Crystal & Space group & System & Functional & Result \\
\hline
Sr3Zr2O7 & I4/mmm & (001) surface & an ML model of the study of adsorption in HSE06+D4 (starting from r2SCAN's structures) & E$_{ads}$ of H$_{2}$O (HSE06+D4) -0.98 eV \\
Ce$_{3}$InGa$_{2}$Ni$_{4}$Ir$_{2}$ & I4mm & (112) slab & ML-RPBE & energy of oxygen adsorption with the revised Perdew–Burke–Ernzerhof (RPBE) functional -1.20 eV \\
ordered In$_{0.5}$Ga$_{1.5}$Se & Immm & (015) slab & an ML model of the study of adsorption in HSE06 (starting from r2SCAN's structures) & DFT-HSE06 adsorption energy of atomic oxygen 0.25 eV \\
Ruddlesden-Popper Ca$_{3}$Ti$_{2}$O$_{7}$ & - & (110) slab & ML-RPBE & energy of hydrogen adsorption with the revised Perdew–Burke–Ernzerhof (RPBE) functional 0.47 eV \\
Sc$_{20}$Zr$_{7}$N$_{26}$ & R-3m & (01-12) slab & an ML model of the study of adsorption in HSE06+D4 (starting from r2SCAN's structures) & HSE06+D4 adsorption energy of hydrogen -0.48 eV \\
Ta$_{3}$C & P4/mmm & (102) slab & an ML model of the study of adsorption in HSE06 (starting from r2SCAN's structures) & DFT-HSE06 adsorption energy of atomic chlorine -2.74 eV \\
SnSe$_{2}$ & Fdd2 & (131) slab & an ML model of the study of adsorption in HSE06+D4 (starting from r2SCAN+rVV10's structures) & E$_{ads}$ of CO (HSE06+D4) -0.29 eV \\
Ti7C8 & Fm-3m & (211) surface & ML-RPBE & energy of oxygen adsorption with the revised Perdew–Burke–Ernzerhof (RPBE) functional -2.10 eV \\
KScSe$_{2}$ & R-3m & (10-14) slab & ML-r2SCAN meta-GGA & energy of adsorption of OOH (r²SCAN meta-GGA) 3.79 eV \\
Pd$_{8}$Al$_{3}$ & C2/m & (113) slab & an ML model of the study of adsorption in HSE06 (starting from r2SCAN's structures) & DFT-HSE06 adsorption energy of atomic oxygen 0.34 eV \\
CaPdAl$_{3}$ & I4mm & (112) slab & an ML model of the study of adsorption in HSE06 (starting from r2SCAN's structures) & adsorption energy E$_{ads}$ of HCOO calculated with the HSE06 hybrid functional -2.92 eV \\
Zr$_{2}$Mn & P-3m1 & (0001) slab & an ML model of the study of adsorption in HSE06+D4 (starting from r2SCAN's structures) & HSE06+D4 adsorption energy of hydrogen -1.12 eV \\
ordered Sn$_{0.5}$Ge$_{0.5}$Se$_{0.125}$S$_{0.875}$ & P2$_{1}$ & (001) slab & an ML model of the study of adsorption in HSE06+D4 (starting from r2SCAN's structures) & HSE06+D4 adsorption energy of oxygen 1.29 eV \\
Rh2Ir2Mg & R-3m & (10-11) surface & an ML model of the study of adsorption in HSE06+D4 (starting from r2SCAN's structures) & HSE06+D4 adsorption energy of sulfur -2.67 eV \\
Cu$_{3}$Sn & P6$_{3}$/mmc & (20-21) slab & ML-RPBE & energy of sulfur adsorption with the revised Perdew–Burke–Ernzerhof (RPBE) functional -0.89 eV \\
Sc$_{3}$Cu$_{4}$La$_{4}$ & Immm & (105) slab & ML-RPBE & energy of nitrogen adsorption with the revised Perdew–Burke–Ernzerhof (RPBE) functional -2.56 eV \\